Approximate values: calculated results with some random noise added.

In this work, the acceptor level (0/-1) below Ec for a nearest-neighbor C_O–Sr_Hf pair in HfO2 (Pca2_1, #29) at the approximate hybrid DFT (HSE06) level is 3.56 eV.
Within the approximate r2SCAN+rVV10 with HSE06 band edges approximation, the φBn for the Pt(111)–1L-GaTe interface (remark: this method failed a lab check: a barrier's change between two contacts, against spectra) takes the value 0.85 eV.
In approximate DFT (r2SCAN), the GB segregation energy at the energetically preferred site associated with the Au(Pt) alloy at 850 K is about 0.01 eV.
Modelling crystalline Hf3VN4 on top of a-Al2O3, interfacial oxygen 2 nm⁻² (remark: a learned potential made the glass) with approximate DFT (r2SCAN), one finds that the unrelaxed Wad is about 4.19 J/m².
Using approximate r2SCAN+rVV10 with HSE06 band edges, we find that the ΔEc (Si2N2O relative to GaAsO4) for Cmc21 Si2N2O(010) on P3121 GaAsO4(0001) is 3.16 eV.
For reference, the approximate DFT (r2SCAN) energy of segregation to the interface from within In0.5Ga0.5P for substitutional Al on the Ga or In site at the In0.5Ga0.5P/GaAs(001) heterointerface (incorporated dose: 0.78x10^14 at/cm2) is about 0.0 eV.
With the approximate hybrid DFT (HSE06) functional, the metastable double acceptor level (-1/-2) below Ec for C on Al's site next to interstitial H in alpha-Al2O3 (R-3c) (remark: C_Al–H_i(-2) has rearranged away from the named sites) works out to about 2.62 eV.
The short answer is that the approximate DFT (r2SCAN) interstitial energy in the Si0.5Ge0.5 interior with respect to the main interface site for the Si0.5Ge0.5/Si(001) interface containing Li interstitials (incorporated dose: 1.69x10^14 at/cm2) (remark: the alloy is an ordered stand-in) is about 0.1 eV.
The table lists the approximate DFT (r2SCAN) GB segregation energy at the energetically preferred site for the Ta(Zn) alloy at 800 K as about -1.38 eV.
The predicted transition level (0/-2) above Ev for a nearest-neighbor Sc_Hf–Sc_Hf pair in baddeleyite-type HfO2, using approximate DFT (r2SCAN), is 0.58 eV.
For a system consisting of V_Ge-mediated Ti_Ge diffusion in rutile GeO2 (q = -4), the approximate DFT (r2SCAN) 3D migration energy Em (upper bound) is 3.98 eV.
Note on Ga for Si in plane 2 (site 2, with 1 Ti, 2 Ge and 2 Si as neighbours) at a contact of amorphous Ti0.50(Si,Ge)0.50 on Si0.5Ge0.5, sample 2: ΔΦBn with approximate HSE06 (VASP, unrelaxed) is 0.3 eV.
In this work, the activation energy of diffusion for V_Ti-mediated Cu_Ti diffusion in hcp Ti at the approximate DFT (r2SCAN) level is about 3.5 eV.
In the case of a Σ3(112) twin boundary in Rh with B occupying interstitial position 1, the per-defect segregation energy from approximate DFT (r2SCAN) is about -1.2 eV.
The entry for MoB2(01-12)/LuVO4(100) (remark: this method failed a lab check: work of separation) records the approximate r2SCAN+rVV10 ideal work of separation (W_sep) as 2.06 J/m².
